# Neural-network predictions for known or invented materials (not calculations)

## interface between crystalline MoZnN2 and amorphous Al2O3, interfacial oxygen 7 nm⁻²
ML-r2SCAN results
remark: a learned potential made the glass; this method failed a lab check
effective work function: 5.77 eV